At the ML-r2SCAN, quasi-harmonic to first order level, Sn₂Sc₂Y₂N (space group Pca2₁, No. 29) shows an average linear CTE at room temperature (r2SCAN) of 10.5 ppm/K. At the ML-HSE level, Cd2MnO3 (space group P21/m) shows a predicted energy band gap of 0.83 eV. At the ML-r2SCAN+rVV10 level, amorphous Al95Si5 oxynitride with 6% N (remark: a learned potential made the glass) shows a volumetric mass density of 3.14 g/cc. At the ML-r²SCAN level, a single bismuth impurity atom in Co (space group Fm-3m, No. 225) shows an enthalpy of dissolution of the solute from its elemental form of 2.52 eV. At the ML-PBE0 level, Si₆Ni₂O₁₃ (space group Cmc2₁, No. 36) shows an ε∞ of 2.45. At the ML-r2SCAN+rVV10 level, C₉H₈N₄O₂Ge (space group P-1, No. 2) shows an effective mass of a hole (m*h) of 7.5 m₀. At the ML-r²SCAN level, IrCo₂Zr₂(100) (space group P4/mbm, No. 127) shows a surface energy per unit area of 2.23 J/m2. According to ML-r²SCAN, a-SiO₂/(Mg,Sr)Ox/a-HfO₂ (Mg:Sr = 50:50 in the interlayer) (remark: a learned potential made the glass; this method failed a lab check; the HfO2 is largely crystalline) has a ΔVth of -0.820 V. According to an ML model of a dielectric-dependent hybrid with spin–orbit coupling, SrSn0.75Ge0.25O3/K0.5Na0.5TaO3 on Ba0.5Pb0.5TiO3(001) (remark: this method failed a lab check) has a barrier height for electrons going from SrSn₀.₇₅Ge₀.₂₅O₃ to K₀.₅Na₀.₅TaO₃ of 0.07 eV. According to ML-r²SCAN, FePu₆Sb₂(21-30) (space group P-62m, No. 189) has a surface energy per unit area of 0.97 J/m2. According to an ML model of a learned potential, a-Ge₁₁S₈₉ has a volumetric mass density of 2.13 g/cc. At the ML-r2SCAN with hybrid band edges level, Ge₀.₉P₀.₁O₂.₀₅ in contact with gallium nitride (remark: a learned potential made the glass; this method failed a lab check) shows a barrier height for electrons going from GaN to Ge₀.₉P₀.₁O₂.₀₅ of 1.19 eV.